Estimates, from a fitted model

Columns: ML-estimated band gap energy [eV]; ML-estimated volume per atom [Å³]; ML-estimated compression modulus [GPa]; ML-estimated formation enthalpy per atom [eV/atom]; ML-estimated Young's modulus E [GPa]
In1.65Cu0.35S2.7 is 1.3 22.1 70 -0.70 68
MoGd2I2O11 is 3.4 14.27 71 -2.01 81
TmSb2CuSe6 is 0.9 24.9 39.4 -0.68 48.3
AgBiSe3Sn is 0.52 26.2 44.6 -0.32 42.9
Ba0.85Sr0.15O is 4.1 20.4 77 -2.88 98
BAg3Te3 is 1.3 25.1 29.7 0.00 24.4
Cu2TiF2O3 (No. 129) is 2.5 11.40 91 -2.16 124
Zn0.48Cd0.52Se is 2.1 25.4 57 -0.78 56
ZnCuSF is 2.7 14.41 81 -1.29 79
In2SiTe3 is 0.71 31.5 21.7 -0.27 28.2
Cu12Zn2Ti3P3S21 is 1.4 18.36 71 -0.67 73
SbBrCl6O2 is 2.3 26.8 9.0 -0.57 12.8
BaSiAs2 is 1.3 27.1 47.5 -0.77 58
Nd2PNiO6 is 3.5 11.57 156 -3.04 189
FeN2C1.85Ge0.15O2 is 3.2 13.74 43.3 -0.59 51
Pb0.44Sn0.56Se is 0.21 27.7 49.5 -0.46 65